Values estimated by a neural network for real and hypothetical materials (not calculations):

ML-r2SCAN+D3 run on amorphous AsSbS (atomic ratio As:Sb:S = 8:32:60) (remark: a learned potential made the glass) finished: energy of formation per atom = -0.18 eV per atom